Learned estimates of DFT results for real and hypothetical materials:

Compound, Space group, Case, Theory, Remark, Result
ZnZrSe3, Pnma, "Sb on Se's site, in the growth that favours it most", ML-r2SCAN with HSE06 band edges, further charges may be stable, formation energy for E_F in the middle of the band gap 1.46 eV
film of Fm-3m Na2Se(111) on P6_3/mmc YSF(0001), -, -, ML-r2SCAN+rVV10 with HSE06 band edges, -, band offset VBM(Na2Se) − VBM(YSF) 1.13 eV
Fe3P(10-10) surface, P6_3/mmc, -, ML-RPBE, -, E_ad of C using RPBE 1.97 eV
half-Heusler GePdTi, -, -, ML-DFT-r2SCAN, -, "isotropic average of the lattice thermal conductivity tensor at 300 K without isotopic disorder (phonon Boltzmann equation, r2SCAN meta-GGA) 25.3 W/(m·K)"